In0.375Ga0.625As0.4375Sb0.5625/In0.3125Ga0.6875As0.875P0.125 heterostructure on a (001) InAs0.6875P0.3125 substrate by ML-HSE06 with spin–orbit coupling (remark: this method failed a lab check) -> valence band offset ΔE_v (positive if lower in In0.3125Ga0.6875As0.875P0.125) 0.3 eV
TiPdGe on InAlAs2(001) by ML-DFT (r2SCAN) -> specific interfacial energy 0.7 J/m2
CaSr2Ge2 in P4/mbm, no. 127 by ML-DFT (r2SCAN) -> bulk modulus B 37 GPa
Zn0.25Mg0.75S0.4375Te0.5625/ZnTe heterostructure on a (110) GaSb substrate by ML-HSE06 with spin–orbit coupling (remark: this method failed a lab check) -> conduction band offset ΔE_c (positive if lower in Zn0.25Mg0.75S0.4375Te0.5625) 0.4 eV
Hf in Al at 450 K by ML-DFT (r2SCAN) -> free energy change per solute atom on segregation from the bulk to grain boundaries -0.3 eV
CePO4Cl in C2/m, no. 12 by ML-DFT (r2SCAN) (remark: without LO-TO splitting) -> highest Γ-point phonon frequency 1083 cm⁻¹
monolayer ZrSe3 on Cr(100) by ML-r2SCAN+rVV10 -> W_ad (unrelaxed) 5.0 J/m2
ZrInF5 in Cmce, no. 64 by ML-hybrid DFT (HSE06) -> formation energy per atom -3.3 eV/atom